Rough figures, taken from calculations and perturbed at random

approximate HSE06 predicts that a Li atom at an interstitial site beside Ti at a Hf site in monoclinic HfO2 (P21/c) has a Fermi-level-dependent binding energy at mid-gap of 0.31 eV. approximate HSE06 gives a nearest-neighbor pair of a H atom at an interstitial site and a H interstitial in cubic ZnS a binding energy of the pair in charge state 0 of 2.49 eV. approximate HSE06 predicts that Mg substituting for Si paired with one O atom in an interstitial position at nearest-neighbour distance in β-Si3N4 (remark: Mg_Si–O_i(+1) can rearrange into a lower defect; Mg_Si–O_i can rearrange into a lower defect) has a complex binding energy with E_F at the valence band's top of 1.8 eV. approximate HSE06 gives a complex of substitutional Nb on the Zr site and the V_Zr defect at nearest-neighbour separation in monoclinic ZrO2 (remark: v_Zr can rearrange into a lower defect) a binding energy (positive if they attract) (Nb_Zr(+1) + v_Zr(-4) → Nb_Zr–v_Zr(-3)) of 1.41 eV. approximate HSE06 predicts that Mg substituting for B and the C-on-B substitution side by side in cubic BN has a pair binding energy at total charge +1 of 0.57 eV. approximate HSE06 gives C on the Al sublattice with F substituting for O as its nearest neighbour in α-Al2O3 (remark: C_Al–F_O can rearrange into a lower defect) a binding energy (positive if they attract) (C_Al(+1) + F_O(+1) → C_Al–F_O(+2)) of 1.15 eV. approximate HSE06 gives a nearest-neighbor pair of an O vacancy and substitutional Mg on the Ti sublattice in anatase TiO2 (I41/amd) a binding energy (attraction positive) for Mg_Ti(-2) + v_O(+2) → Mg_Ti–v_O(0) of -0.04 eV. approximate HSE06 gives the nearest-neighbour configuration of the C interstitial and a single S atom replacing Si in silicon (remark: S_Si–C_i(0) can rearrange into a lower defect; S_Si–C_i(0) has rearranged away from the named sites; S_Si–C_i can rearrange into a lower defect) a binding energy for E_F pinned at mid-gap of 2.18 eV. approximate HSE06 predicts that Ca on Al's site next to Ca on Al's site in wurtzite AlN (P63mc) has a binding energy of the neutral pair of 0.63 eV. approximate HSE06 gives the first-neighbour pair formed by Ga occupying one Si site and a single O interstitial in SiGe, ordered as zinc blende (the real alloy is random) an energy gain upon Ga_Si(-1) + O_i(0) → Ga_Si–O_i(-1) of -0.33 eV. approximate HSE06 gives As on Ga's site next to Se on As's site in zinc-blende GaAs a fixed-charge binding energy for As_Ga(0) + Se_As(+1) → As_Ga–Se_As(+1) of 0.72 eV. approximate HSE06 predicts that the Si_Sc-Si_Sc complex in bixbyite Sc2O3 has a neutral-state association energy of 1.57 eV.